These calculated values have been blurred a little, so none is exact

Task: estimate the approximate HSE06 result for a pair made of substitutional Zr on the In site and substitutional Hf on the In site in c-In2O3.
Answer: pair binding energy (neutral defects, positive means attraction) -0.29 eV

Task: estimate the approximate HSE06 result for Ti on Ga's site next to interstitial O in β-Ga2O3 in C2/m.
Answer: pair binding energy ((Ti_Ga-O_i)^{-} formed from Ti_Ga^{+} + O_i^{2-}, positive means attraction) 1.82 eV